Estimates from a network trained on simulations for known or invented materials (not first-principles results).

ML-r²SCAN run on ZrHfNb (Imma, orthorhombic) finished: interband part of Im ε(ω) at a photon energy of 1.25 eV = 33
ML-r²SCAN run on Ca9In2Ga4Sn6 (C2/m, monoclinic) finished: interband part of Im ε(ω) at a photon energy of 1.25 eV = 21
ML-r²SCAN run on MgBi(AgO3)2 (P31m, trigonal) finished: interband part of Im ε(ω) at a photon energy of 1.25 eV = 4.8
ML-r²SCAN run on La2Pd4CuAl3 (P-4m2, tetragonal) finished: interband part of Im ε(ω) at a photon energy of 1.25 eV = 23
ML-r²SCAN run on V2CuHf (P4/mmm, tetragonal) finished: interband part of Im ε(ω) at a photon energy of 1.25 eV = 29
ML-r²SCAN run on Sc6AuTi5 (Cmmm, orthorhombic) finished: interband part of Im ε(ω) at a photon energy of 1.25 eV = 28
ML-r²SCAN run on Ag7Zn2Y2 (Imm2, orthorhombic) finished: interband part of Im ε(ω) at a photon energy of 1.25 eV = 29
ML-r²SCAN run on Sr4Ga2Al5 (P2/m, monoclinic) finished: interband part of Im ε(ω) at a photon energy of 1.25 eV = 22
ML-r²SCAN run on NiPd2Pt (P42/nmc, tetragonal) finished: interband part of Im ε(ω) at a photon energy of 1.25 eV = 36
ML-r²SCAN run on Y9Ge10Sb3Se18 (P-3m1, trigonal) finished: interband part of Im ε(ω) at a photon energy of 1.25 eV = 4.6
ML-r²SCAN run on ThTiZnOs2 (P-3m1, trigonal) finished: interband part of Im ε(ω) at a photon energy of 1.25 eV = 30
ML-r²SCAN run on OAg3 (Pmmn, orthorhombic) finished: interband part of Im ε(ω) at a photon energy of 1.25 eV = 8
ML-r²SCAN run on CaY2Pd9 (P4/mmm, tetragonal) finished: interband part of Im ε(ω) at a photon energy of 1.25 eV = 6
ML-r²SCAN run on Co2AlGe (P4/mmm) finished: interband part of Im ε(ω) at a photon energy of 1.25 eV = 9
ML-r²SCAN run on Rh5CaGa6 (Immm, orthorhombic) finished: interband part of Im ε(ω) at a photon energy of 1.25 eV = 23
ML-r2SCAN+rVV10 run on SbAs (R3m) finished: interband part of Im ε(ω) at a photon energy of 1.25 eV = 47